{"formula": "Cs3KTc2N6", "sg": "Aem2", "xc": "ML-DFT (r2SCAN)", "mean lattice thermal conductivity with one isotope of each element at 300 K by the Boltzmann equation in r2SCAN [W/(m K)]": 1.05}
{"formula": "Na4O12SSeTi2", "sg": "Imm2, orthorhombic", "case": "at 300 K", "xc": "ML-DFT (r2SCAN)", "isotopically pure lattice thermal conductivity [W/(m K)]": 1.60}
{"formula": "Cd2NaO6Pd2Rb", "sg": "R-3m, rhombohedral", "case": "at 300 K", "xc": "ML-DFT (r2SCAN)", "isotopically pure lattice thermal conductivity [W/(m K)]": 6.1}
{"formula": "Mg3CuPb4F24", "sg": "P-1", "case": "at 300 K", "xc": "ML-r²SCAN+U", "isotopically pure lattice thermal conductivity [W/(m K)]": 2.09}
{"formula": "Al6Be4GaInO16", "sg": "P-1, triclinic", "xc": "ML-DFT (r2SCAN)", "mean lattice thermal conductivity with one isotope of each element at 300 K by the Boltzmann equation in r2SCAN [W/(m K)]": 17.3}
{"formula": "C4H12BN", "sg": "P-1, triclinic", "xc": "ML-r²SCAN+rVV10", "mean lattice thermal conductivity with one isotope of each element at 300 K by the Boltzmann equation in r2SCAN [W/(m K)]": 1.78}
{"formula": "Ac2O11Se4", "sg": "C2/c, monoclinic", "xc": "ML-DFT (r2SCAN)", "mean lattice thermal conductivity with one isotope of each element at 300 K by the Boltzmann equation in r2SCAN [W/(m K)]": 1.36}
{"formula": "As2Ca2Na2O7S", "sg": "P21, monoclinic", "xc": "ML-DFT (r2SCAN)", "mean lattice thermal conductivity with one isotope of each element at 300 K by the Boltzmann equation in r2SCAN [W/(m K)]": 1.17}
{"formula": "BiK4SbTe6Tl2", "sg": "P213, cubic", "xc": "ML-r²SCAN+D4", "mean lattice thermal conductivity with one isotope of each element at 300 K by the Boltzmann equation in r2SCAN [W/(m K)]": 0.241}
{"formula": "Fe2Ni3O8Si", "sg": "C2/m, monoclinic", "case": "at 300 K", "xc": "ML-r²SCAN+U", "isotopically pure lattice thermal conductivity [W/(m K)]": 18.6}
{"formula": "HGa5O8", "sg": "F-43m", "case": "at 300 K", "xc": "ML-DFT (r2SCAN)", "isotopically pure lattice thermal conductivity [W/(m K)]": 10.1}
{"formula": "O8Pd3Si", "sg": "P2/m, monoclinic", "case": "temperature: 300", "xc": "ML-DFT (r2SCAN)", "mean lattice thermal conductivity with one isotope of each element at 300 K by the Boltzmann equation in r2SCAN [W/(m K)]": 39}
{"formula": "Ba2Hf3S8", "sg": "C2/m", "case": "at 300 K", "xc": "ML-r²SCAN+rVV10", "isotopically pure lattice thermal conductivity [W/(m K)]": 2.64}
{"formula": "magnesium orthotitanate", "sg": "Imma, orthorhombic", "case": "at 300 K", "xc": "ML-DFT (r2SCAN)", "isotopically pure lattice thermal conductivity [W/(m K)]": 11.5}
{"formula": "Cd2Mg3O10Sr3Zn2", "sg": "P1, triclinic", "case": "at 300 K", "xc": "ML-DFT (r2SCAN)", "isotopically pure lattice thermal conductivity [W/(m K)]": 2.73}
{"formula": "BO6ScSiSr", "sg": "P21/c, monoclinic", "case": "at 300 K", "xc": "ML-DFT (r2SCAN)", "isotopically pure lattice thermal conductivity [W/(m K)]": 4.5}
{"formula": "Ca13MgTe14", "sg": "P3, trigonal", "case": "temperature: 300", "xc": "ML-DFT (r2SCAN)", "mean lattice thermal conductivity with one isotope of each element at 300 K by the Boltzmann equation in r2SCAN [W/(m K)]": 3.01}
{"formula": "AgZn2GaS4", "sg": "Pmn21", "xc": "ML-r²SCAN+rVV10", "mean lattice thermal conductivity with one isotope of each element at 300 K by the Boltzmann equation in r2SCAN [W/(m K)]": 4.1}
{"formula": "AsAuCa2", "sg": "R-3m, rhombohedral", "xc": "ML-r²SCAN+rVV10", "mean lattice thermal conductivity with one isotope of each element at 300 K by the Boltzmann equation in r2SCAN [W/(m K)]": 1.53}
{"formula": "AsBrCa2O4", "sg": "P21/m, monoclinic", "case": "at 300 K", "xc": "ML-DFT (r2SCAN)", "isotopically pure lattice thermal conductivity [W/(m K)]": 1.70}
{"formula": "Cd2PoSe", "sg": "P3m1, trigonal", "xc": "ML-r²SCAN+rVV10", "mean lattice thermal conductivity with one isotope of each element at 300 K by the Boltzmann equation in r2SCAN [W/(m K)]": 2.14}
{"formula": "CsK3Po2I12", "sg": "P212121", "case": "at 300 K", "xc": "ML-r²SCAN+rVV10", "isotopically pure lattice thermal conductivity [W/(m K)]": 0.240}
{"formula": "Cu3K3S7Th2", "sg": "Cmcm, orthorhombic", "case": "at 300 K", "xc": "ML-r²SCAN+rVV10", "isotopically pure lattice thermal conductivity [W/(m K)]": 1.44}
{"formula": "Al2Te5", "sg": "Cmc21", "case": "at 300 K", "xc": "ML-r²SCAN+rVV10", "isotopically pure lattice thermal conductivity [W/(m K)]": 2.73}